Estimates from a network trained on simulations for materials that may not exist

TbBi (Pm-3m) | ML-r2SCAN | resistivity–mean free path product (ρλ): 21.9 ×10⁻¹⁶ Ω m²
ZrPtZnCa (F-43m) | ML-r2SCAN | optical absorption per unit volume of a small spherical particle in water between 400 and 700 nm: 20.1 μm²/μm³
Zn2V2O7 (C2/m) | ML-r2SCAN | hole–LO-phonon Fröhlich coupling α_h: 3.4
film of cubic TiW(111) [bcc (111)] on hexagonal Ru(10-11) | ML-r²SCAN+rVV10 | contact potential across the interface: -1.40 eV
MgCr4Se8 (C222) | ML-r2SCAN | predicted E_g (with SOC): 0.00 eV
triclinic AgPd(GaF₄)F₂ (P1, #1) | ML-r²SCAN shifted to the HSE06 gap | zero-frequency electronic birefringence Δn(0): 0.103
trigonal Sr₈Pt₇HfTe₈O₄₈ (P312, #149) | ML-r²SCANh | predicted E_g (with SOC): 3.66 eV
SmV2Si2 (I4/mmm) | ML-r2SCAN | hyperbolic bandwidth: 0.000 eV
monoclinic Ba₃AgAl (P2₁/m, #11) | ML-r2SCAN | D(E_F): 0.84 per eV per atom
orthorhombic Cs₃V₄O₈(LaO₃)₂Cl (Pnnm, #58) | ML-r²SCAN+U | formation enthalpy with spin-orbit coupling: -2.92 eV atom⁻¹
monoclinic C₄I₂Rb₂O₄ (P2₁/c, #14) | ML-r²SCAN+rVV10 | energy offset between the first and second valence bands: 0.002 eV
hexagonal Ca₂Cu₂SbP (P-6m2, #187) | ML-r2SCAN | real part of the dielectric constant at a wavelength of 633 nm: 21.7
K3Sc(AsO4)2 (P-3) | ML-r2SCAN | Debye characteristic temperature: 407 K
Hf3ZrAg2P2Ru (P3m1) | ML-r2SCAN | net magnetization: 0.000 μB per atom
monoclinic Y₂Pt (C2/m, #12) | ML-r2SCAN | Drude plasma energy (maximum over directions): 3.25 eV
monoclinic GdTlPbBr₃Cl₃ (P2₁, #4) | ML-r²SCAN+rVV10 shifted to the HSE06 gap | refractive index n_c at 589 nm: 1.96
Si2O3(SO4) (Pmn21) | ML-r²SCAN+rVV10 | Debye characteristic temperature: 385 K
tetragonal CaNiAlSi₂ (I-4m2, #119) | ML-r2SCAN | elastic stiffness C66: 57.2 GPa
SrZn(SeO4)2 (R-3), at 300 K | ML-r2SCAN | phonon frequency below which 50% of the heat is carried: 56.5 cm-1
Ti3Ni8Os (R3m) | ML-r2SCAN | plasma frequency along the direction where it is lowest: 2.04 eV
monoclinic Mg₂Pd₃Au₄ (C2/m, #12) | ML-r2SCAN | total DOS at the Fermi energy calculated with SOC: 0.308 per eV per atom
monoclinic Rb₂Ni₂Si₂O₇ (C2/m, #12) | ML-r²SCAN+U | max. atomic moment: 1.75 μ_B
rhombohedral Cu₄SnP₁₀ (R3m, #160), C replacing P (C_P), in the growth regime where the defect forms most readily | ML-r²SCAN with HSE06 band edges (remark: further charges may be stable) | formation energy at the VBM for charge state +1: 2.71 eV
Sr2RhSnN (P4/mmm) | ML-r²SCAN+rVV10 | lowest principal unscreened plasma frequency: 3.49 eV
tetragonal Ba₂Mg₃Ag₄Au₆ (I4/mmm, #139) | ML-r2SCAN | A^U: 0.44
orthorhombic K₂Na₃GaO₄ (Cmc2₁, #36) | ML-r²SCAN shifted to the HSE06 gap | optical absorption coefficient for vertical transitions at a wavelength of 589 nm: 0.0 per μm
orthorhombic Ba₂NiHfS₅ (Cmc2₁, #36) | ML-r2SCAN | amorphous limit of the lattice thermal conductivity: 0.553 W/m-K
monoclinic ScCoW₂O₈ (P2/c, #13) | ML-r²SCAN+U | DOS effective mass m_d* of the conduction band: 6.2 m0
rhombohedral Ca₂Sc₃Co₄Si₆C (R3m, #160) | ML-r2SCAN | Fermi velocity v_F (rms): 2.82 ×10⁵ m/s
LaSn4In8 (I4/mmm) | ML-r2SCAN | real part of the dielectric constant at a wavelength of 633 nm: -27.3
monoclinic Cd₂H₁₀C₁₅N₄O₁₀ (P2₁/c, #14) | ML-r²SCAN+rVV10 | hole DOS effective mass: 9.3 m0
rhombohedral HgCdTeSe (R3m, #160), temperature: 300 K | ML-r²SCAN+rVV10 | median τ_ph (heat carriers): 5.4 ps